Estimated by a model fitted to DFT

formula; method; remark; ideal work of separation (W_sep) [J/m²]
tetragonal NbTe₄(100)/chalcopyrite AgGaTe₂(101) interface; ML-estimated r²SCAN+rVV10; this method failed a lab check: work of separation; 0.33